RbTbS<sub>2</sub>(10-14) grown on germanium selenide (100) was studied in ML-r2SCAN+rVV10 (remark: this method failed a lab check), where its work of separation equals 0.5 J/m². sodium(110) grown on tungsten diselenide (0001) was studied in ML-r2SCAN+rVV10 (remark: this method failed a lab check), where its work of separation equals 0.5 J/m².